About these data: all values are estimated by a machine-learned model of the named method and are neither calculated nor measured. Some random noise has been added.

Evaluating the pairing energy (isolated defects minus complex) for neutral defects for Al-site Ru next to Al-site Cd (Ru_Al–Cd_Al) in corundum (alumina) with ML-HSE06 gives 1.3 eV.
For H_As–O_As in B3 aluminum arsenide, we find the ML-HSE06 binding energy Eb (neutral pair from neutral constituents, positive if bound) to be 1.5 eV.
Property: pairing energy (positive = bound) for neutral defects; system: the tungsten vacancy next to interstitial tantalum (V_W–Ta_i) in 2H-tungsten disulfide; ML-HSE06 value: 6.4 eV.
In the ML-HSE06 description of a Pd dopant on a N site complexed with a Fe interstitial defect (Pd(N)–Fe(i)) in sinoite (Si2N2O), the binding energy (positive if they attract) (between neutral defects) is 3.45 eV.
Entry for interstitial C next to interstitial Fe in 2H-MoS2 (P63/mmc): ML-HSE06 E_bind for neutral pair from neutral constituents (> 0 is attractive) = 1.7 eV.
The short answer is that the ML-HSE06 binding energy for neutral pair from neutral constituents (> 0 is attractive) for phosphorus on the oxygen site complexed with a zirconium interstitial in α-quartz germanium dioxide (P3$_{1}$21) is 2.6 eV.
For reference, the ML-HSE06 binding energy (positive if they attract) (between neutral defects) for a Si–W defect pair (Si_O–W_Ge) in rutile germanium oxide is about -1.1 eV.
For substitutional silicon on the oxygen site neighboring the scandium interstitial in θ-alumina (C2/m, #12), the pair binding energy for neutral pair from neutral constituents (> 0 is attractive) expected from ML-HSE06 is 2.8 eV.
With ML-HSE06, the association energy (> 0 is attractive) for neutral defects for the Cd-Li pair (Cd_La–Li_La) in hexagonal lanthanum oxide (P3̄m1) is about 0.5 eV.
Entry for a defect pair of interstitial Pd and a Cd-site vacancy (Pd_i–V_Cd) in cubic CdTe: ML-HSE06 binding energy (positive if they attract) (between neutral defects) = 2.2 eV.
The ML-HSE06 number for the association energy (energy released on pairing, with all species neutral) of Si on the S sublattice immediately neighbouring Y on the W sublattice in single-layer WS2 is 0.9 eV.
The ML-HSE06 value of the binding energy of the complex for neutral defects (energy released on pairing) for the tantalum–fluorine complex (Ta_B–F_i) in zinc-blende BAs is about 3.3 eV.
If ML-HSE06 is used for the Au–Ta complex (Au_i–Ta_Zn) in zinc oxide (ZnO), the resulting binding energy (positive if they attract) (between neutral defects) is 1.4 eV.
The binding energy Eb (isolated defects minus complex) for neutral defects for F on O's site next to H on O's site in rutile GeO2 (P42/mnm), according to ML-HSE06, is 1.4 eV.
